# Machine-learning estimates

P63mc CdS(11-20) on Cmc21 K2S3(010) by ML-r2SCAN+rVV10 with HSE06 band edges → Ev(film) - Ev(substrate) -0.68 eV